Learned estimates of DFT results for real and hypothetical materials (not simulated directly).

[ML-r2SCAN with HSE06 band edges] β-Ga2O3 (-201)–Y2In interface (remark: this method failed a lab check): electron injection barrier = -0.23 eV
[ML-r2SCAN with HSE06 band edges] In2AsP (001)–dinickel phosphide interface (remark: this method failed a lab check): electron injection barrier = 0.03 eV
[ML-r2SCAN with HSE06 band edges] silicon (100)–pentatungsten trisilicide interface, with Er segregation (remark: this method failed a lab check; 4f levels left out): electron injection barrier = 0.36 eV
[ML-r2SCAN with HSE06 band edges] Pd5B2 on Si(110) (remark: this method failed a lab check): electron injection barrier = 0.59 eV
[ML-r2SCAN with HSE06 band edges] c-BN (110)–ZrGa2 interface (remark: this method failed a lab check): electron injection barrier = 2.89 eV
[ML-r2SCAN with HSE06 band edges] cadmium selenide (0001)–LaRh2 interface (remark: this method failed a lab check): electron injection barrier = -0.54 eV
[ML-r2SCAN with HSE06 band edges] Pt3Te4 on Si(111) (remark: this method failed a lab check): electron injection barrier = 0.69 eV
[ML-r2SCAN with HSE06 band edges] gallium nitride (10-10)–Pt2Sn3 interface (remark: this method failed a lab check): electron injection barrier = 1.25 eV